the In0.25Al0.3125Ga0.4375As/MgSe1−xTex (x = 0.5625) heterojunction, (110) orientation, at the in-plane lattice constant of InAs0.3125P0.6875 was studied in ML-HSE06 + SOC (remark: this method failed a lab check), where its hole barrier from In0.25Al0.3125Ga0.4375As into MgSe0.4375Te0.5625 equals 0.82 eV.
the InAs1−xSbx (x = 0.125)/AlSb heterojunction, (110) orientation, at the in-plane lattice constant of AlSb was studied in ML-HSE06 + SOC (remark: this method failed a lab check), where its hole barrier from InAs0.875Sb0.125 into AlSb equals -0.04 eV.
the AlxGa1−xP (x = 0.75)/In0.4375Al0.5625As0.8125Sb0.1875 heterojunction, (110) orientation, at the in-plane lattice constant of GaAs was studied in ML-HSE06 + SOC (remark: this method failed a lab check), where its hole barrier from Al0.75Ga0.25P into In0.4375Al0.5625As0.8125Sb0.1875 equals -1.02 eV.
Within ML-HSE06 + SOC, the InAs1−xSbx (x = 0.125)/Zn0.125Cd0.25Mg0.625Se heterojunction, (001) orientation, at the in-plane lattice constant of Zn0.4375Cd0.5625Se (remark: this method failed a lab check) is found to have a hole barrier from InAs0.875Sb0.125 into Zn0.125Cd0.25Mg0.625Se of 1.68 eV.